Ta5Hf4Rh (space group P4/mmm) by ML-DFT (r2SCAN) => least unscreened plasma energy over polarisations 2.9 eV
Ce2PdI2Br5F2 (space group Cc) by ML-r²SCAN+rVV10 => distance to the next valence band of its spin 0.02 eV